Estimates, from a fitted model

Columns: ML-estimated relative permittivity; ML-estimated band gap [electron-volts]; ML-estimated Debye temperature θ_D [K]; ML-estimated microhardness [GPa]; ML-estimated melting point T_m [K]
NaNb2O5, 25.8 2.04 464 7.0 1612
AsBa2CN, 14.2 1.33 195 2.92 1215
AsAuO3 (P21/c, monoclinic), 7.3 2.35 208 3.42 722
Bi4Ge2.35Si0.65O12, 19.6 3.99 327 6.0 1361
Sr1.48Ca0.52TiO4, 48.1 3.72 504 7.7 2103
B3Ba4O10Yb, 12.2 3.72 340 6.9 1837
MoO18Pr4Sm6, 24.8 3.09 392 7.5 2168
Ca2MgMoO6 (P21/c, monoclinic), 19.8 2.73 571 8.7 2105